Au(100) [Fm-3m]/HfB2(10-11) [P6/mmm] by ML-r²SCAN+rVV10 => work function difference (film minus the substrate) 0.81 eV